Surrogate-model predictions

{"compound": "Hf (10-11) covered by TiTc (100)", "method": "estimated r²SCAN+rVV10", "work of separation per unit area [J m-2]": 5.8}
{"compound": "CaSnF6 (01-12) covered by V2AlC (0001)", "method": "estimated r²SCAN+rVV10", "remark": "this method failed a lab check: work of separation", "work of separation per unit area [J m-2]": 2.7}
{"compound": "Tc (0001) covered by bcc W (111)", "method": "estimated r²SCAN+rVV10", "work of separation per unit area [J m-2]": 5.1}
{"compound": "YB2 (10-11) covered by V3Ge (100)", "method": "estimated r²SCAN+rVV10", "work of separation per unit area [J m-2]": 3.8}
{"compound": "I4/mmm Pt2Si(100) on Pnma Pt3Ge2(001)", "method": "estimated r²SCAN+rVV10", "work of separation per unit area [J m-2]": 2.4}
{"compound": "NbSb2 (10-1) covered by Fe (110)", "method": "estimated r²SCAN+rVV10", "work of separation per unit area [J m-2]": 2.4}
{"compound": "Sc2O3 (100) covered by Sr2Si (100)", "method": "estimated r²SCAN+rVV10", "work of separation per unit area [J m-2]": 1.8}
{"compound": "CaZn2As2 (0001) covered by Mo3Si (111)", "method": "estimated r²SCAN+rVV10", "remark": "this method failed a lab check: work of separation", "work of separation per unit area [J m-2]": 2.9}
{"compound": "tetragonal MoO2 (101) covered by LaCuO3 (10-14)", "method": "estimated r²SCAN+rVV10", "work of separation per unit area [J m-2]": 3.1}
{"compound": "TiRe (100) covered by FeCo (110)", "method": "estimated r²SCAN+rVV10", "work of separation per unit area [J m-2]": 4.8}
{"compound": "CrSb (0001) covered by MgAg (111)", "method": "estimated r²SCAN+rVV10", "work of separation per unit area [J m-2]": 1.9}
{"compound": "NbIr3 (100) covered by Ru (0001)", "method": "estimated r²SCAN+rVV10", "work of separation per unit area [J m-2]": 5.7}
{"compound": "W2B (211) covered by Pt (100)", "method": "estimated r²SCAN+rVV10", "work of separation per unit area [J m-2]": 5.4}
{"compound": "KDyS2 (0001) covered by Cs2Se3 (110)", "method": "estimated r²SCAN+rVV10", "work of separation per unit area [J m-2]": 0.4}
{"compound": "W5Si3 (100) covered by Ti3O (10-10)", "method": "estimated r²SCAN+rVV10", "work of separation per unit area [J m-2]": 3.9}
{"compound": "Nb4N5 (001) covered by Mo3Al2C (100)", "method": "estimated r²SCAN+rVV10", "work of separation per unit area [J m-2]": 3.6}
{"compound": "P63/mcm Ti5Si3(10-11) on I4/mmm Ba4As2O(110)", "method": "estimated r²SCAN+rVV10", "remark": "this method failed a lab check: work of separation", "work of separation per unit area [J m-2]": 1.6}
{"compound": "BP (111)B covered by Ti3Al (0001)", "method": "estimated r²SCAN+rVV10", "remark": "this method failed a lab check: work of separation", "work of separation per unit area [J m-2]": 2.8}
{"compound": "BPO4 (100) covered by Hf2Ge (101)", "method": "estimated r²SCAN+rVV10", "remark": "this method failed a lab check: work of separation", "work of separation per unit area [J m-2]": 0.7}
{"compound": "Ba2ZrO4 (001) covered by HfRu (110)", "method": "estimated r²SCAN+rVV10", "remark": "this method failed a lab check: work of separation", "work of separation per unit area [J m-2]": 1.1}
{"compound": "Ga (010) on top of FeB-type HfSi (210)", "method": "estimated r²SCAN+rVV10", "remark": "this method has passed no lab check, and failed one on pairs that react", "interface separation energy [J m-2]": 2.1}
{"compound": "NbC (100) covered by Nb5Se4 (100)", "method": "estimated r²SCAN+rVV10", "work of separation per unit area [J m-2]": 0.6}
{"compound": "Ir (001) on top of ilmenite-type MgTiO3 (0001)", "method": "estimated r²SCAN+rVV10", "remark": "this method failed a lab check: a work of adhesion's change between two substrates", "interface separation energy [J m-2]": 1}
{"compound": "CaS (100) covered by V3Ge (110)", "method": "estimated r²SCAN+rVV10", "remark": "this method failed a lab check: work of separation", "work of separation per unit area [J m-2]": 1.7}
{"compound": "Ni3C (01-12) covered by hexagonal Co (0001)", "method": "estimated r²SCAN+rVV10", "work of separation per unit area [J m-2]": 3.7}
{"compound": "AlN (11-20) covered by Zr9S2 (101)", "method": "estimated r²SCAN+rVV10", "remark": "this method failed a lab check: work of separation", "work of separation per unit area [J m-2]": 2.4}
{"compound": "BaSnO3 (100) covered by Mg3NF3 (100)", "method": "estimated r²SCAN+rVV10", "work of separation per unit area [J m-2]": 3.2}
{"compound": "PrH2 (111) covered by Ta5N6 (0001)", "method": "estimated r²SCAN+rVV10", "work of separation per unit area [J m-2]": 1.7}
{"compound": "P63/mmc Zr2InN(10-10) on Im-3m Ta(110)", "method": "estimated r²SCAN+rVV10", "work of separation per unit area [J m-2]": 2.1}
{"compound": "Rb2P3 (111) covered by NbP (001)", "method": "estimated r²SCAN+rVV10", "remark": "this method failed a lab check: work of separation", "work of separation per unit area [J m-2]": 2}
{"compound": "Fm-3m NaH(100) on Fm-3m MgS(100)", "method": "estimated r²SCAN+rVV10", "work of separation per unit area [J m-2]": 0.4}
{"compound": "MgF2 (100) covered by CaO2 (001)", "method": "estimated r²SCAN+rVV10", "work of separation per unit area [J m-2]": 0.3}